Estimates from a network trained on simulations:

## SbTe12As3 [P4/mmm], (101) surface
ML-r²SCAN+rVV10 results
WF: 4.70 eV